Rb2Sc(HPO3)2Cl (P-3m1); ML-r2SCAN+rVV10; B0: 34 GPa
amorphous Al0.7Zn0.3O1.35 on GaN; ML-r2SCAN with hybrid band edges (remark: a learned potential made the glass; this method failed a lab check); ΔEc (barrier for electrons): 1.7 eV
Fm-3m NaCl(110)/Pa-3 SrN2O6(110) junction; ML-r2SCAN+rVV10 with HSE06 band edges; VBM of NaCl relative to SrN2O6: 1.2 eV
TiAl3 on top of N-terminated diamond(110); ML-r2SCAN with HSE06 band edges (remark: this method failed a lab check); n-type SBH: 2.5 eV
tetragonal BaNi2S3 (P41212, #92), point defect Y_Ba, under the most favorable growth conditions for the defect; ML-r2SCAN+rVV10 with HSE06 band edges (remark: further charges may be stable); defect formation energy E^f for a mid-gap Fermi level: 1.7 eV
face-centered tetragonal indium, dilute Hf solute; ML-r2SCAN; heat of solution ΔH_sol from the pure element: 0.1 eV
Cmc21 WP2(021)/Fm-3m Xe(111) contact; ML-r2SCAN+rVV10 with HSE06 band edges (remark: this method failed a lab check); n-type SBH: 3.9 eV
rhombohedral BiInSe3 (R3m, #160), point defect Ni_In; ML-r2SCAN+rVV10 with HSE06 band edges (remark: further charges may be stable); transition level ε(0/-1) measured from the VBM: 0.2 eV